Rough figures, taken from calculations and perturbed at random.

Entry for the TlAsS2(001)/hexagonal GaN(0001)A heterojunction: approximate r²SCAN+rVV10 with HSE06 band edges valence band discontinuity ΔE_v (positive if higher in TlAsS2) = 1.4 eV.
With approximate DFT (r2SCAN), the diffusion activation energy for Rh-vacancy-assisted migration of Rh-site Mn in fcc Rh is 3.65 eV.
In the approximate DFT (r2SCAN) description of Re dissolved in W at 400 K, the segregation free energy at grain boundaries (ΔF_seg) is -0.52 eV.
This section concerns Te dissolved in Rh at 700 K, whose E_seg at the most stable site in approximate DFT (r2SCAN) is -1.2 eV.
The approximate DFT (r2SCAN) prediction for the lowest energy found relative to the nearest-neighbour configuration for defects 4.41 Å apart in charge state -1 of F on O's site next to a vacancy of Sn in α-SnO (P4/nmm) is 0.24 eV.
Note that the approximate r²SCAN+rVV10 with HSE06 band edges valence band discontinuity ΔE_v (positive if higher in MgGeN2) for the MgGeN2(100)/ZrS2(0001) heterojunction is about -0.6 eV.
Turning to VN on 6H-SiC(000-1) (remark: this method failed its lab check), the approximate r²SCAN with HSE06 band edges p-SBH amounts to about 0.6 eV.
The change in electron Schottky barrier height obtained with approximate HSE06+SOC for a substitutional gallium impurity at the amorphous-Ti0.50Ge0.50-on-Ge contact (sample 1, atomic plane 1, Ge site 1, first shell of 1 Ti and 4 Ge) is about 0.12 eV.
Result for substitutional N on the As site at the AlAs/GaAs(001) interface (1.56×10¹⁴ cm⁻²), approximate hybrid DFT (HSE06) level, impurity segregation energy (interface minus bulk AlAs): about -0.1 eV.
The valence band discontinuity ΔE_v (positive if higher in In0.5Ga0.5As0.625Sb0.375) for the In0.5Ga0.5As0.625Sb0.375/In0.125Al0.125Ga0.75Sb heterojunction, strained to GaSb (001), according to approximate HSE06+SOC, is about -0.47 eV.
